# Learned estimates of DFT results for possibly hypothetical materials

Calculations on amorphous Ga74Mg26 oxynitride with 13% N with ML-r2SCAN+rVV10 (remark: a learned potential made the glass) yield an energy of formation of -2.01 eV per atom.
Calculations on amorphous Ge–Si–Sb–Se (55 at.% Ge, 25 at.% Si, 5 at.% Sb and 15 at.% Se) with ML-r2SCAN+rVV10 (remark: a learned potential made the glass) yield an energy of formation of 0.08 eV per atom.
With ML-r2SCAN+rVV10, we obtain for amorphous Hf0.58Ta0.23Ba0.19Ox (remark: a learned potential made the glass) an energy of formation of -3.52 eV per atom.
Calculations on amorphous Ge–Sb–S (28 at.% Ge, 36 at.% Sb and 36 at.% S) with ML-r2SCAN+rVV10 (remark: a learned potential made the glass) yield an energy of formation of -0.06 eV per atom.
With ML-r2SCAN+rVV10, we obtain for amorphous As59Se41 (remark: a learned potential made the glass) an energy of formation of 0.02 eV per atom.
Calculations on amorphous Si0.61Al0.26Sr0.13Ox with ML-r2SCAN+rVV10 (remark: a learned potential made the glass) yield an energy of formation of -3.10 eV per atom.
With ML-r2SCAN+rVV10, we obtain for amorphous Hf63Mg27Na10 oxynitride with 35% N (remark: a learned potential made the glass) an energy of formation of -2.73 eV per atom.
With ML-r2SCAN+rVV10, we obtain for amorphous HfBaSiOx (Hf:Ba:Si = 78:13:9) (remark: a learned potential made the glass) an energy of formation of -3.64 eV per atom.
Calculations on amorphous Co–Zr–P (77 at.% Co, 20 at.% Zr and 3 at.% P) with ML-r2SCAN meta-GGA (remark: a learned potential made the glass) yield an energy of formation of -0.08 eV per atom.
With ML-r2SCAN+rVV10, we obtain for amorphous Al82Ti9Hf9 oxide (remark: a learned potential made the glass) an energy of formation of -3.29 eV per atom.
With ML-r2SCAN+rVV10, we obtain for amorphous Sc56Ge22La22 oxide (remark: a learned potential made the glass) an energy of formation of -3.32 eV per atom.
With ML-r2SCAN meta-GGA, we obtain for amorphous Zr63N26Ir11 (remark: a learned potential made the glass) an energy of formation of -1.02 eV per atom.
With ML-r2SCAN+rVV10, we obtain for amorphous Si0.45Ba0.23Al0.22Y0.1Ox (remark: a learned potential made the glass) an energy of formation of -3.25 eV per atom.
With ML-r2SCAN+rVV10, we obtain for amorphous Ti79Al21 oxynitride with 52% N (remark: a learned potential made the glass) an energy of formation of -2.31 eV per atom.
With ML-r2SCAN+rVV10, we obtain for amorphous W84Mg16 oxide (remark: a learned potential made the glass) an energy of formation of -2.33 eV per atom.
With ML-r2SCAN+rVV10, we obtain for amorphous Si0.36Al0.33La0.31Ox (remark: a learned potential made the glass) an energy of formation of -3.33 eV per atom.
With ML-r2SCAN meta-GGA, we obtain for amorphous Co–Nb–B (41 at.% Co, 41 at.% Nb and 18 at.% B) (remark: a learned potential made the glass) an energy of formation of -0.06 eV per atom.
With ML-r2SCAN meta-GGA, we obtain for amorphous Fe–Co–P (50 at.% Fe, 31 at.% Co and 19 at.% P) (remark: a learned potential made the glass) an energy of formation of -0.11 eV per atom.
With ML-r2SCAN+rVV10, we obtain for amorphous AlZnOx (Al:Zn = 89:11) (remark: a learned potential made the glass) an energy of formation of -3.07 eV per atom.
With ML-r2SCAN+rVV10, we obtain for amorphous Ta0.72P0.19B0.05Al0.04Ox (remark: a learned potential made the glass) an energy of formation of -2.89 eV per atom.
With ML-r2SCAN+rVV10, we obtain for amorphous Nb64Zr20Sc16 oxynitride with 28% N (remark: a learned potential made the glass) an energy of formation of -2.65 eV per atom.
Calculations on amorphous Fe56O27W10Ta7 with ML-r2SCAN meta-GGA (remark: a learned potential made the glass) yield an energy of formation of -0.50 eV per atom.
Calculations on amorphous SiZrGeOx (Si:Zr:Ge = 57:23:20) with ML-r2SCAN+rVV10 (remark: a learned potential made the glass) yield an energy of formation of -2.85 eV per atom.
With ML-r2SCAN meta-GGA, we obtain for amorphous Cu–Mo (65 at.% Cu and 35 at.% Mo) (remark: a learned potential made the glass) an energy of formation of 0.27 eV per atom.
With ML-r2SCAN meta-GGA, we obtain for amorphous boron-phosphorus (50 at.% B and 50 at.% P) (remark: a learned potential made the glass) an energy of formation of -0.15 eV per atom.
Calculations on amorphous Al–B (3 at.% Al and 97 at.% B, 2.062 g/cm3) with ML-r2SCAN+rVV10 (remark: a learned potential made the glass) yield an energy of formation of 0.27 eV per atom.
With ML-r2SCAN+rVV10, we obtain for amorphous P–H (86 at.% P and 14 at.% H, 1.964 g/cm3) (remark: a learned potential made the glass) an energy of formation of 0.17 eV per atom.
With ML-r2SCAN+rVV10, we obtain for amorphous Ni74Zr26 oxide (remark: a learned potential made the glass) an energy of formation of -2.30 eV per atom.
Calculations on amorphous Al49Si38Ba13 oxide with ML-r2SCAN+rVV10 (remark: a learned potential made the glass) yield an energy of formation of -3.15 eV per atom.
With ML-r2SCAN meta-GGA, we obtain for amorphous Fe–Co–B (73 at.% Fe, 14 at.% Co and 13 at.% B) (remark: a learned potential made the glass) an energy of formation of 0.06 eV per atom.
Calculations on amorphous Si–C–O–H (32 at.% Si, 53 at.% C, 8 at.% O and 7 at.% H, 2.458 g/cm3) with ML-r2SCAN+rVV10 (remark: a learned potential made the glass) yield an energy of formation of 0.01 eV per atom.
With ML-r2SCAN+rVV10, we obtain for amorphous Al40Ti38Sr15Si7 oxide (remark: a learned potential made the glass) an energy of formation of -3.27 eV per atom.